Machine-learning estimates, not calculations

According to ML-predicted HSE06, the ($\mathrm{Sr_{Si}}$–$\mathrm{Ni_{i}}$) defect complex in Si (silicon) (remark: shallow levels aren't counted) has a transition level above valence band (+2/+1) of 0.04 eV.

According to surrogate HSE06, Li on Hf's site next to interstitial Cu in monoclinic HfO2 (P21/c) (remark: shallow levels aren't counted) has a transition level above valence band (+1/0) of 0.85 eV.

At the estimated HSE06 level, the ($\mathrm{C_{N}}$–$\mathrm{Fe_{Al}}$) defect complex in AlN (aluminum nitride) (remark: shallow levels aren't counted) shows a transition level above valence band (+1/0) of 0.7 eV.

At the surrogate HSE06 level, the ($\mathrm{Ti_{Al}}$–$\mathrm{Cu_{i}}$) defect complex in corundum (aluminum oxide) (remark: shallow levels aren't counted) shows a transition level above valence band (+2/+1) of 3.56 eV.

At the estimated HSE06 level, the ($\mathrm{Al_{Ga}}$–$\mathrm{Ba_{Ga}}$) defect complex in GaN (gallium nitride) (remark: shallow levels aren't counted) shows a transition level above valence band (0/-1) of 1.05 eV.